Predictions of a model fitted to DFT for materials that may not exist

compound & space group & method & bulk modulus B$_0$ [GPa] \\
\hline
Be$_3$Ti$_2$S$_6$ & #167 & ML-r²SCAN+rVV10 & 85 \\
Cd$_2$FeNbO$_6$ & #146 & ML-r2SCAN & 167 \\
Gd$_2$Ge$_2$O$_7$ & #92 & ML-r²SCAN+rVV10 & 140 \\
Ca$_4$As$_2$Se & #227 & ML-r²SCAN+rVV10 & 39.0 \\